Calculated results with some random noise added

compound; space group; system; method; remark; result
monoclinic hafnium oxide; P21/c; (v(O) + Zr(Hf)) complex; approximate HSE06; -; ε(+/0) − Ev 4.34 eV
zircon-type hafnium silicate; -; (F(O) + F(O)) complex; approximate HSE06; "F_O–F_O(0) has rearranged away from the named sites; the host may rearrange around F_O–F_O(0)"; ε(2+/0) − Ev 5.21 eV
beta-silicon nitride; -; point defect Sn(Si); approximate HSE06; -; ε(0/2-) − Ev 3.98 eV
cubic yttrium oxide; -; (Hf(Y) + F(O)) complex; approximate HSE06; -; ε(-/2-) − Ev 5.59 eV
monoclinic zirconia; -; (v(Zr) + Ti(Zr)) complex; approximate HSE06; "the host may rearrange around Ti_Zr–v_Zr(-2); Ti_Zr–v_Zr can rearrange into a lower defect"; ε(2-/4-) − Ev 2.28 eV
4H-silicon carbide; P63mc; (C(i) + S(C)) complex; approximate HSE06; S_C–C_i(+2) is lower with its parts further apart; ε(2+/+) − Ev 0.36 eV
ordered Hf0.5Zr0.5O2; Pc; (Y(Hf) + Ta(Hf)) complex, an ordered alloy; approximate HSE06; some electrons of Ta_Hf–Y_Hf(-4) may be the host's own; ε(-/4-) − Ev 5.24 eV
alpha-Al2O3; R-3c; O vacancy; approximate HSE06; -; ε(+/0) − Ev 3.84 eV
hexagonal germanium dioxide; -; (v(O) + v(Ge)) complex; approximate HSE06; "the host may rearrange around v_Ge–v_O(0); v_Ge–v_O(0) may not be converged; v_Ge–v_O can rearrange into a lower defect"; ε(+/0) − Ev 1.9 eV
sphalerite zinc telluride; -; (Cl(Te) + Cl(Te)) complex; approximate HSE06; the host may rearrange around Cl_Te–Cl_Te(0); ε(2+/0) − Ev 0.7 eV
wurtzite gallium nitride; P63mc; (N(i) + In(Ga)) complex; approximate HSE06; -; ε(2+/+) − Ev 0.49 eV
wurtzite aluminum nitride; P63mc; (O(N) + C(N)) complex; approximate HSE06; -; ε(+/0) − Ev 0.8 eV
rutile (titanium dioxide); -; (H(i) + Nb(Ti)) complex; approximate HSE06; sensitive to the host's soft mode; ε(2+/0) − Ev 3.15 eV
IGZO (InGaZnO4); P2/m; (F(i) + Al(Zn)) complex, an ordered alloy; approximate HSE06; the host may rearrange around Al_Zn–F_i(+1); ε(+/0) − Ev 0.58 eV
diamond-cubic germanium; Fd-3m; (Ga(Ge) + Ga(Ge)) complex; approximate HSE06; "Ga_Ge–Ga_Ge(0) may not be converged; Ga_Ge–Ga_Ge(-1) may not be converged"; ε(0/-) − Ev -0.13 eV
α-quartz silica; -; (N(O) + Al(Si)) complex; approximate HSE06; -; ε(+/0) − Ev 1.57 eV